Values estimated by a neural network for possibly hypothetical materials (not simulated directly):

Fe(110) on scheelite-structured CaMoO₄(112) by ML-r2SCAN+rVV10 with HSE06 band edges => Ec − EF at the interface 0.64 eV
Cu(111) on scheelite-structured PbWO₄(001) by ML-r2SCAN+rVV10 with HSE06 band edges => Ec − EF at the interface 1.38 eV